However they are worded, all statements below give machine-learned estimates of the named method's results, not calculations or measurements. Some random noise has been added.

With exchange and correlation described by estimated r2SCAN, the relaxed work of separation (cost per unit area of detaching the film, with the impurity on the more favourable face) for an interface holding 2.4e14 atoms/cm² of P between Sb(0001) and Sr-ended cubic perovskite-type SrMoO3(001) (remark: not checked against measurements) is 0.6 J/m².
The estimated r2SCAN+rVV10 number for the interfacial work of separation of Au(001) deposited over C at 0.50 monolayer coverage on IrO2(100) (rutile structure) (remark: this method has passed no lab check, and failed one on pairs that react) is 1.75 J/m2.
The estimated r2SCAN functional places the relaxed separation energy per unit area for La(111) bonded to B-ended aluminium diboride-type ZrB2(0001) with 3.8 atoms of S per square nanometre in between (remark: not checked against measurements) at 3.59 J/m2.
Within estimated r2SCAN, the relaxed separation energy per unit area for Cr(110)/anti-CdI2-type Ta2C(0001) with B at a dose of 3.3e14 cm^-2 between film and substrate (remark: not checked against measurements) comes to about 5.74 J/m2.
For the Sn(100)/Sc-ended ScB2(0001) (aluminium diboride structure) interface after the addition of N at 9.0 atoms per nm² (remark: this method has passed no lab check, and failed one on pairs that react), estimated r2SCAN+rVV10 gives the relaxed film-substrate work of separation as 2.15 J/m².
Method: estimated r2SCAN; property: relaxed work of separation; structure: Pb(001) deposited over H at a dose of 4.0e14 cm^-2 on B-ended aluminium diboride-type NbB2(0001) (remark: not checked against measurements); value: 0.39 J/m2.
[estimated r2SCAN] The relaxed interfacial work of separation for Ba(110) on anti-CdI2-type Ta2C(01-11) with Cl at a dose of 1.1e15 cm^-2 trapped beneath the film (remark: not checked against measurements) is 0.44 J/m².
For reference, the estimated r2SCAN relaxed work of adhesion for the interface between Al(111) and TaSi2(11-21) (C40 structure) containing S at a dose of 8.7e14 cm^-2 (remark: not checked against measurements) is 0.8 J/m2.
